At the ML-r²SCAN level, Ag$_{12}$Hf$_3$SrP$_8$ (space group #107) shows an intrinsic resistivity at 300 K of 60 μΩ-cm.